These calculated values have been blurred a little, so none is exact

We ran approximate HSE06 on the first-neighbour pair formed by S substituting for O and Ca on the Hf sublattice in monoclinic HfO2 (space group P21/c) (remark: Ca_Hf–S_O(+4) may not be converged) and found that its +4/+2 charge-state transition energy above the VBM is 1.33 eV.
We ran approximate HSE06 on the Ge_Si-S_C complex in 4H-SiC (space group P63mc) and found that its stabilization energy of the pair in Ge_Si(0) + S_C(0) → Ge_Si–S_C(0) is 0.07 eV.